These calculated values have been blurred a little, so none is exact

| Crystal | Space group | System | Theory | Binding energy (positive if they attract) (N_O(-1) + v_O(0) → N_O–v_O(-1)) [eV] |
|---|---|---|---|---|
| alpha-quartz SiO2 | P3221 | N on O's site next to a vacancy of O | approximate HSE06 | 0.29 |